Properties predicted by machine learning for known or invented materials (not first-principles results):

We ran ML-DD-RSH-CAM on the point defect Hᵢ in SrSnS₃ [Pnma, #62] (remark: further charges may be stable) and found that its charge-state transition level (0/-) referenced to the VBM is 1.91 eV. When Sr on Rb's site in Rb8AuIn11 [P63/m] is calculated with ML-r2SCAN with HSE06 band edges (remark: further charges may be stable), the charge-state transition level (0/-) referenced to the VBM is 0.87 eV.